Estimated by a model fitted to DFT

Compound & Space group & System & Method & Binding energy when E_F lies at mid-gap [eV] \\
\hline
monoclinic HfO2 & P21/c & W at a site normally held by Hf as a nearest neighbour of substitutional W on the Hf site & ML-HSE06 & 0.09 \\